Predictions of a model fitted to DFT for materials that may not exist

Q: What does ML-DFT (r2SCAN) give for AuMnGa in I4mm (remark: probably metallic, and in good metals electrons carry most of the heat)?
A: The κ_ph,min is 0.59 W/m·K.

Task: estimate the ML-DFT (r2SCAN) result for Ca3Se2Ge4 in C2/m.
Answer: κ_ph,min 0.66 W/m·K

Task: estimate the ML-DFT (r2SCAN) result for YLa3Al8 in R3m (remark: probably metallic, and in good metals electrons carry most of the heat).
Answer: κ_ph,min 0.9 W/m·K

Q: What does ML-DFT (r2SCAN) give for MgIr3 in Pm-3m (remark: probably metallic, and in good metals electrons carry most of the heat)?
A: The κ_ph,min is 0.9 W/m·K.

Q: What does ML-DFT (r2SCAN) give for YSiRh4Zn2 in P4/mmm (remark: probably metallic, and in good metals electrons carry most of the heat)?
A: The κ_ph,min is 1.0 W/m·K.

Task: estimate the ML-r2SCAN+rVV10 result for Pt2RhTe6 in P-31m (remark: probably metallic, and in good metals electrons carry most of the heat).
Answer: κ_ph,min 0.48 W/m·K

Task: estimate the ML-r2SCAN+rVV10 result for Ti2Te5H4O6 in P-1.
Answer: κ_ph,min 0.56 W/m·K

Task: estimate the ML-DFT (r2SCAN) result for MgW2 in P-3m1 (remark: probably metallic, and in good metals electrons carry most of the heat).
Answer: κ_ph,min 0.77 W/m·K

Task: estimate the ML-DFT (r2SCAN) result for ScFe2Ga3 in Amm2 (remark: probably metallic, and in good metals electrons carry most of the heat).
Answer: κ_ph,min 1.0 W/m·K

Task: estimate the ML-DFT (r2SCAN) result for Co8C5 in R-3m (remark: probably metallic, and in good metals electrons carry most of the heat).
Answer: κ_ph,min 1.9 W/m·K

Q: What does ML-DFT (r2SCAN) give for Ba4Al3Cr8Si9 in P-4m2 (remark: probably metallic, and in good metals electrons carry most of the heat)?
A: The κ_ph,min is 0.9 W/m·K.

Task: estimate the ML-DFT (r2SCAN) result for CaAgGaSn2 in I4mm (remark: probably metallic, and in good metals electrons carry most of the heat).
Answer: κ_ph,min 0.41 W/m·K

Task: estimate the ML-r2SCAN+rVV10 result for La6Bi2Sb3Ba in C2/m (remark: probably metallic, and in good metals electrons carry most of the heat).
Answer: κ_ph,min 0.39 W/m·K

Task: estimate the ML-DFT (r2SCAN) result for Zn3Ga4Cu3As4PdAu2 in Cmcm (remark: probably metallic, and in good metals electrons carry most of the heat).
Answer: κ_ph,min 0.63 W/m·K

Task: estimate the ML-r2SCAN+rVV10 result for AgCd2AlS4 in I-42m.
Answer: κ_ph,min 0.59 W/m·K

Task: estimate the ML-DFT (r2SCAN) result for SrCa4Pd5 in P4/mmm (remark: probably metallic, and in good metals electrons carry most of the heat).
Answer: κ_ph,min 0.55 W/m·K